According to ML-r²SCAN, monoclinic TaNb4Pt (P2_1/m, no. 11) has a plasma frequency of 4.35 eV.

According to ML-r²SCAN, tetragonal La2YGa4Sn3 (P-4m2, no. 115) has a shear modulus of 16.7 GPa.

According to ML-r2SCAN+rVV10, cubic Cs2ReBr6 (Fm-3m, no. 225) has a formation enthalpy of -1.30 eV/atom.

According to ML-r2SCAN+rVV10 with HSE06 band edges, monolayer GaTe on Mg(10-10) (remark: this method failed a lab check) has an n-type barrier height of 0.38 eV.

According to ML-r2SCAN+rVV10, a neutral Ca vacancy in Ba2CaSnSe4 (P2/m) (Ca-rich) has a formation enthalpy of 6.01 eV.

At the ML-r2SCAN, quasi-harmonic to first order level, monoclinic CaCoTeO5 (C2/c, no. 15) shows an average linear CTE at 300 K (r2SCAN) of 7.0 ppm/K.

According to ML-r2SCAN+rVV10, P-3m1 Nd2O2Se(0001) on P-62m NaO(10-10) (remark: this method failed a lab check) has a work per unit area to separate the interface into two free surfaces of 1.05 J/m^2.

According to ML-r²SCAN, rhombohedral Be2Co2B3Ir3 (R-3m, no. 166) has a shear modulus of 125 GPa.